Surrogate-model predictions

P4/mmm TiAl(101) deposited on Fm$\bar{3}$m PbS(100) was studied in ML-r²SCAN+rVV10 (remark: this method failed a lab check: work of separation), where its work of separation equals 2.05 J/m².